# Values estimated by a neural network for known or invented materials (not first-principles results)

Q: What does ML-r²SCAN+rVV10 give for GeAs₄S₈ in C2?
A: The shear modulus of elasticity is 10.1 GPa.

Q: What does ML-r²SCAN+rVV10 give for ordered Na₀.₂₅Li₀.₇₅MgAs in P4̄3m?
A: The shear modulus of elasticity is 37.5 GPa.

Q: What does ML-r²SCAN+rVV10 give for ScInGeBr₆ in P312?
A: The shear modulus of elasticity is 6.4 GPa.

Q: What does ML-r2SCAN give for FrLiCl₂ (francium lithium chloride) in Cmcm?
A: The shear modulus of elasticity is 8.2 GPa.